ML estimates for materials that may not exist.

Zr3Mn3AgPd2 (C2/c) was studied in ML-r2SCAN, where its predicted band gap equals 0.00 eV.